Estimates for ideal, clean interfaces

Q: What does surrogate r²SCAN+rVV10 give for orthorhombic ScAlO3(001) on an orthorhombic LiB3O5(100) substrate?
A: The W_sep is 2.15 J/m².

Task: estimate the surrogate r²SCAN+rVV10 result for Pm-3m ErMg(110) on Fm-3m Au(111).
Answer: W_sep 3.19 J/m²

Q: What does surrogate r²SCAN+rVV10 give for bcc Ta(110) on a hexagonal ScB2(0001) substrate?
A: The W_sep is 7.8 J/m².

Task: estimate the surrogate r²SCAN+rVV10 result for hexagonal Ru(10-10) on a chalcopyrite MgGeP2(001) substrate (remark: this method failed a lab check: work of separation).
Answer: W_sep 3.3 J/m²

Q: What does surrogate r²SCAN+rVV10 give for orthorhombic Ni3B(010) on a B2 HoMg(100) substrate?
A: The W_sep is 3.96 J/m².

Q: What does surrogate r²SCAN+rVV10 give for cubic C(111) on a cubic BP(111)B substrate?
A: The W_sep is 0.88 J/m².

Q: What does surrogate r²SCAN+rVV10 give for tetragonal Zr3Ge(100) on a fcc Co(100) substrate?
A: The W_sep is 3.88 J/m².

Q: What does surrogate r²SCAN+rVV10 give for orthorhombic ScSi(001) on a tetragonal Ir3Si(110) substrate?
A: The W_sep is 4.97 J/m².

Q: What does surrogate r²SCAN+rVV10 give for hexagonal C(0001) on a trigonal MgBe2N2(0001) substrate (remark: this method failed a lab check: work of separation)?
A: The W_sep is 0.4 J/m².

Task: estimate the surrogate r²SCAN+rVV10 result for Fm-3m Pb(111) on R-3m KErS2(10-11) (remark: this method failed a lab check: work of separation).
Answer: W_sep 0.44 J/m²

Task: estimate the surrogate r²SCAN+rVV10 result for P4/mmm FeNi(100) on Pnnm PtGe2(101).
Answer: W_sep 2.76 J/m²

Task: estimate the surrogate r²SCAN+rVV10 result for Fd-3m La2Sn2O7(100) on Fm-3m TmN(100).
Answer: W_sep 1.39 J/m²

Task: estimate the surrogate r²SCAN+rVV10 result for tetragonal TiH2(101) on an orthorhombic Ag3AsS4(010) substrate (remark: this method failed a lab check: work of separation).
Answer: W_sep 1.24 J/m²

Task: estimate the surrogate r²SCAN+rVV10 result for orthorhombic InVO4(010) on a trigonal MgBr2(0001) substrate.
Answer: W_sep 0.17 J/m²

Q: What does surrogate r²SCAN+rVV10 give for Fd-3m PrMg2(110) on Ia-3 Mg3P2(110) (remark: this method failed a lab check: work of separation)?
A: The W_sep is 1.72 J/m².

Q: What does surrogate r²SCAN+rVV10 give for fcc Cu(100) on a hexagonal ScB2(11-20) substrate?
A: The W_sep is 3.49 J/m².

Q: What does surrogate r²SCAN+rVV10 give for scheelite-type CaZnF4(001) on a tetragonal ZnGeP2(100) substrate?
A: The W_sep is 0.87 J/m².

Q: What does surrogate r²SCAN+rVV10 give for Fm-3m Pb(100) on P6/mmm AlB2(10-11)?
A: The W_sep is 1.04 J/m².

Task: estimate the surrogate r²SCAN+rVV10 result for Pm-3m TlBr(110) on I-42d CaGeN2(001).
Answer: W_sep 0.93 J/m²

Task: estimate the surrogate r²SCAN+rVV10 result for orthorhombic Cu2GeTe3(010) on a C15 MgCu2(111) substrate.
Answer: W_sep 1.35 J/m²

Q: What does surrogate r²SCAN+rVV10 give for tetragonal Sr4P2O(001) on a monoclinic Ga2O3(100) substrate?
A: The W_sep is 0.86 J/m².

Q: What does surrogate r²SCAN+rVV10 give for cubic BaSnO3(110) on a rock-salt MgO(100) substrate?
A: The W_sep is 0.93 J/m².

Q: What does surrogate r²SCAN+rVV10 give for MAX-phase Ti2GaN(0001) on a cubic LaNi2(110) substrate?
A: The W_sep is 3.93 J/m².

Q: What does surrogate r²SCAN+rVV10 give for P21/c MoO2(100) on F-43m AlAs(110) (remark: this method failed a lab check: work of separation)?
A: The W_sep is 1.21 J/m².